Machine-learning estimates (not simulated directly).

We ran ML-r2SCAN on hexagonal Zn<sub>9</sub>Mn<sub>3</sub>Ge [P6<sub>3</sub>/mmc] and found that its plasma energy is 3.28 eV.
We ran ML-r2SCAN on hexagonal Ga<sub>2</sub>Ni<sub>8</sub>SnSb<sub>9</sub>Ir<sub>4</sub> [P-6m2] and found that its plasma energy is 3.44 eV.